Q: What does ML-r2SCAN+rVV10 give for the Au(111)/Sc2O3(110) interface (remark: this method failed a lab check)?
A: The work of separation W_sep is 0.87 J/m2.